{"formula": "Ba4AlTa3O12", "sg": "Im-3m", "xc": "ML-DFT-r2SCAN", "estimated band gap Eg [eV]": 0.0}
{"formula": "Au3Ga2Al3S15", "sg": "Cc, #9", "xc": "ML-r2SCAN+rVV10", "estimated band gap Eg [eV]": 1.7}
{"formula": "TiMnCl6", "sg": "R-3, #148", "xc": "ML-r2SCAN+rVV10", "estimated band gap Eg [eV]": 1.3}
{"formula": "CaSiSnO5", "sg": "Pnma, #62", "xc": "ML-r2SCAN+rVV10", "estimated band gap Eg [eV]": 4.0}
{"formula": "Sn3Y2La4O15", "sg": "Cc, #9", "xc": "ML-r2SCAN+rVV10", "estimated band gap Eg [eV]": 4.0}
{"formula": "Hf32S31", "sg": "Pm-3m, #221", "xc": "ML-DFT-r2SCAN", "estimated band gap Eg [eV]": 0.0}
{"formula": "Nb8ZrHf3", "sg": "R3m, #160", "xc": "ML-DFT-r2SCAN", "estimated band gap Eg [eV]": 0.0}
{"formula": "Cr2TaLa8N4O5", "sg": "Cc, #9", "xc": "ML-DFT-r2SCAN", "estimated band gap Eg [eV]": 0.0}
{"formula": "PdO2", "sg": "P-3m1, #164", "xc": "ML-optB88-vdW", "estimated band gap Eg [eV]": 1.0}
{"formula": "La4CoCd", "sg": "F-43m", "xc": "ML-DFT-r2SCAN", "estimated band gap Eg [eV]": 0.0}
{"formula": "Au4AgCa5", "sg": "P4/mmm, #123", "xc": "ML-DFT-r2SCAN", "estimated band gap Eg [eV]": 0.0}
{"formula": "Bi2In3AgSe2", "sg": "P-4m2, #115", "xc": "ML-DFT-r2SCAN", "estimated band gap Eg [eV]": 0.0}